However they are worded, all statements below give machine-learned estimates of the named method's results, not calculations or measurements. Some random noise has been added.

For a complex of the Cl_Se substitutional defect and Re at a site normally held by W at nearest-neighbour separation in 1L WSe$_2$, the surrogate HSE06 complex binding energy (sum of the two neutral formation energies minus that of the neutral pair) is 1.05 eV.
Density functional theory with surrogate HSE06 puts the binding energy (positive if they attract) (between neutral defects) for a vacancy of O next to N on O's site in wurtzite BeO (P63mc) at 3.28 eV.
According to surrogate HSE06, the binding energy (positive if they attract) (between neutral defects) for O-site As paired with O-site Te in tetragonal strontium titanate (I4/mcm, tetragonal) equals 1.48 eV.
Surrogate HSE06 pairing energy (neutral pair from neutral constituents, energy released on pairing) for H on O's site next to interstitial vanadium in rutile SnO2 (P42/mnm): 1.1 eV.
When the complex formed by an oxygen vacancy and vanadium at an interstitial site in rutile titanium dioxide is treated with surrogate HSE06, the association energy (neutral pair from neutral constituents, positive = bound) is -0.6 eV.
As for the carbon-tungsten pair ($\mathrm{C_{O}}$–$\mathrm{W_{Hf}}$) in monoclinic HfO$_{2}$ (No. 14), the binding energy (positive if they attract) (between neutral defects) with surrogate HSE06 comes out at 2.57 eV.
For the E$_b$ for neutral pair from neutral constituents (positive if bound) for the Ta-Co pair (Ta$_\text{Zn}$–Co$_\text{i}$) in cubic zinc(II) selenide, the surrogate HSE06 value is about 2.25 eV.
For the complex binding energy for neutral defects (isolated defects minus complex) for a pair made of a Hf-for-Si substitution and interstitial Mo in 3C-SiC (F-43m, no. 216), the surrogate HSE06 value is 0.3 eV.
In the surrogate HSE06 description of a vacancy of O next to Te on O's site in tetragonal SrTiO3 (I4/mcm), the binding energy E_b (positive means attraction) for neutral defects is 1.0 eV.
Turning to the Cu–Sb complex (Cuᵢ–Sb_B) in h-BN, the surrogate HSE06 pair binding energy for neutral pair from neutral constituents (energy released on pairing) amounts to 1.9 eV.
Entry for a vacancy of Ga next to Ba on Ga's site in wurtzite GaN (P63mc): surrogate HSE06 binding energy (positive if they attract) (between neutral defects) = 1.9 eV.
Checked the surrogate HSE06 E$_{bind}$ (isolated defects minus complex) for neutral defects for Mg on In's site next to Se on As's site in CuAu-I ordered InGaAs2 (P-4m2, an ordered alloy) and got 1.3 eV.
For interstitial Nb next to interstitial Ru in BN (F-43m), surrogate HSE06 gives the binding energy of the complex (positive = bound) for neutral defects as 1.4 eV.
For Ba on Ge's site next to interstitial H in alpha-quartz GeO2 (P3121), surrogate HSE06 gives the complex binding energy (positive means attraction) for neutral pair from neutral constituents as 5.1 eV.
Within surrogate HSE06, the pair binding energy for neutral pair from neutral constituents (positive means attraction) for a pair made of Cr in an interstitial position and a Sn substitutional on Ga in CuAu-type In0.5Ga0.5As (an ordered alloy) comes to about 0.1 eV.
Property: binding energy (positive if they attract) (between neutral defects); system: Ni on In's site next to interstitial Ta in bixbyite In2O3 (Ia-3); surrogate HSE06 value: about 3.9 eV.
